Crystal	Method	Remark	Result
solid solution of iridium in gold at a temperature of 850 K	ML-r2SCAN	-	Gibbs energy of GB segregation -0.06 eV
β-Al$_{0.75}$Ga$_{1.25}$O$_3$/β-Al$_{0.75}$In$_{0.25}$GaO$_3$ heterojunction, (001) orientation, at the in-plane lattice constant of β-Al$_{0.5}$Ga$_{1.5}$O$_3$	an ML model of a dielectric-dependent hybrid + SOC	this method failed a lab check	barrier height for electrons going from β-Al$_{0.75}$Ga$_{1.25}$O$_3$ to β-Al$_{0.75}$In$_{0.25}$GaO$_3$ -0.24 eV